All values below are estimates from a machine-learned model of what the named method would give, not calculations or measurements. Some random noise has been added.

The defect binding energy (pair and separate parts all uncharged, positive means bound) obtained with surrogate HSE06 for a pair of adjacent defects in zinc-blende GaSb comprising an interstitial Mo atom and interstitial vanadium is 2.0 eV.
Question: For a defect pair in ZnTe with one Ni atom in place of a host Zn atom next to a single H atom replacing Te (remark: all defects neutral), what is the pairwise binding energy in surrogate HSE06? Answer: about 1.3 eV.
For the defect-pair binding energy (all species neutral, positive for attraction) for the nearest-neighbour pair of interstitial Mn and a single N interstitial in MgO (Fm-3m), the surrogate HSE06 value is about 6.7 eV.
Checked the surrogate HSE06 defect-pair binding energy for Li at a site normally held by In and Au on the In sublattice in adjacent positions in the bixbyite In2O3 lattice (remark: all defects neutral) and got 1.7 eV.
The surrogate HSE06 functional places the pair stabilization energy (energy saved by combining two neutral defects into a neutral complex) for the Cl interstitial directly beside Nb on the Ga sublattice in zinc-blende GaSb at 2.23 eV.
Within surrogate HSE06, the pair binding energy (energy of the isolated neutral defects minus that of the neutral pair) for an interstitial Ag atom in the first coordination shell of the Re_Sn substitutional defect in SnO (P4/nmm) comes to about 1.6 eV.
The surrogate HSE06 functional places the neutral complex binding energy for the defect formed when a vacancy on the O sublattice captures interstitial Cr in hexagonal La2O3 at 1.9 eV.
At the surrogate HSE06 level, the defect binding energy (pair and separate parts all uncharged, positive means bound) for O at a site normally held by F and an interstitial F atom in adjacent positions in the fluorite CaF2 lattice is 1.5 eV.
Surrogate HSE06 binding energy (cost of moving the two defects far apart, all species neutral) for a pair of adjacent defects in GaAs (F-43m) comprising the vanadium interstitial and one Cl atom in an interstitial position: about 0.8 eV.
As for the nearest-neighbour pair of interstitial Ni and C at an interstitial site in bixbyite Sc2O3, the complex binding energy (sum of the two neutral formation energies minus that of the neutral pair) with surrogate HSE06 comes out at about 4.0 eV.
In surrogate HSE06, the pair binding energy (neutral charge states, negative if unbound) associated with the nearest-neighbour pair of Se at a site normally held by O and the As-on-O substitution in rhombohedral LaAlO3 is 1.0 eV.
For Nb occupying one Si site next to the F_O substitutional defect in ZrSiO4, the neutral complex binding energy expected from surrogate HSE06 is 0.24 eV.
For a complex of the Ni-on-Sn substitution and Au on the Sn sublattice at nearest-neighbour separation in rutile SnO2 (remark: all defects neutral), we find the surrogate HSE06 binding energy to be 0.6 eV.
Question: For an extra Hf atom between lattice sites next to the Fe interstitial in Sc2O3, what is the binding energy (energy released when two neutral defects form a neutral pair) in surrogate HSE06? Answer: about 0.87 eV.
The surrogate HSE06 data give the pair binding energy for a defect pair in GaAs with the Zn_i defect next to F at a site normally held by As (remark: all defects neutral) as about 1.7 eV.
Our surrogate HSE06 estimate of the pair dissociation energy (energy needed to split the neutral pair into isolated neutral defects) for the first-neighbour pair formed by the Li_i defect and one Cl atom in an interstitial position in ZrO2 is 3.9 eV.
